Approximate values: calculated results with some random noise added.

For the p-type Schottky barrier for a CoPt(001) (P4/mmm)/PbSe(100) (Fm-3m) stack (remark: this method failed a lab check: a barrier's change between two metals on one substrate), the approximate r2SCAN+rVV10 with HSE06 band edges value is about 0.15 eV.
The approximate HSE06+SOC number for the Ec(GaP) - Ec(Al0.875Ga0.125As0.3125P0.6875) of the Al0.875Ga0.125As0.3125P0.6875–GaP heterointerface on GaP(001) is 0.41 eV.
At the approximate r²SCAN level, the 2D migration barrier in the (0 0 1) plane for V_Se-mediated O_Se diffusion in bulk 2H-WSe2 (P6_3/mmc, #194, charge state 0) is about 3.60 eV.
Applied to the SiO2–La3Nb interface (remark: a learned potential made the glass), approximate r²SCAN gives the unrelaxed work of adhesion as 2.17 J m⁻².
Approximate HSE06 predicts the energy of the highest-lying transition state in which the impurity atom moves for V_O-mediated C_O diffusion in bixbyite Y2O3 (Ia-3, #206, charge state -2) (remark: At the highest saddle the closed shell isn't the lowest electronic state) to be 1.42 eV.
Note that the approximate HSE06 Eb for neutral defects (positive if bound) for Na on Sn's site next to Na on Sn's site in α-SnO (P4/nmm) is -0.34 eV.
For reference, the approximate r²SCAN GB segregation free energy for Nb in the Cu matrix (T = 500 K) is about -0.8 eV.
What does approximate r²SCAN give for the lowest obtained energy ΔE_min at 3.61 Å defect spacing and charge -1, measured from the closest-pair configuration of a substitutional aluminum impurity at the silicon site adjacent to a silicon-on-carbon antisite (AlSi–SiC) in 4H-SiC (P6_3mc, #186)? -0.79 eV.
The table lists the approximate HSE06 Eb for neutral defects (positive if bound) for Al on Ga's site next to Al on Ga's site in InGaZnO4 (P2/m, an ordered alloy) as about 0.13 eV.
In the case of Mg in the Ag matrix (T = 750 K), the E_seg at the most stable site from approximate r²SCAN is about -0.12 eV.
The Ec(LaOBr) - Ec(In2Se3-oct) for LaOBr on In2Se3-oct, according to approximate r2SCAN+rVV10 with HSE06 band edges, is 3.1 eV.
As for the Al0.1875Ga0.8125As–In0.0625Al0.9375As heterointerface on GaAs(001), the Ev(Al0.1875Ga0.8125As) - Ev(In0.0625Al0.9375As) with approximate HSE06+SOC comes out at 0.28 eV.
With approximate r²SCAN, the vacancy formation energy E_f for Si migration by the vacancy mechanism in Ru (P63/mmc, hcp, on Ru's site, paired with a vacancy of Ru) is 3.31 eV.
Question: For a LaPd3/InAlAs2(001) Schottky contact (remark: this method failed its lab check), what is the p-type Schottky barrier in approximate r2SCAN with HSE06 band edges? Answer: about 1.0 eV.
Here the impurity segregation energy (interface minus bulk GaSb) for H as an interstitial at the interface of InAs on GaSb(001) (1.33×10¹⁴ per cm²) is given by approximate r²SCAN as 0.0 eV.
Checked the approximate r²SCAN Eb for Ca_Al^• + Zn_Al^× ⇌ (Ca_Al–Zn_Al)^• (positive if bound) for a substitutional calcium impurity at the aluminum site adjacent to a substitutional zinc impurity at the aluminum site (CaAl–ZnAl) in α-Al2O3 (remark: the host may rearrange around Ca_Al–Zn_Al(+1)) and got about 0.2 eV.
Turning to the AlSb–In0.125Ga0.875Sb heterointerface on AlSb(001), the approximate HSE06+SOC Ev(AlSb) - Ev(In0.125Ga0.875Sb) amounts to -0.5 eV.
Approximate r2SCAN+rVV10 work of separation for Fm-3m La(111) on R-3m PdCoO2(0001): about 5.15 J m⁻².
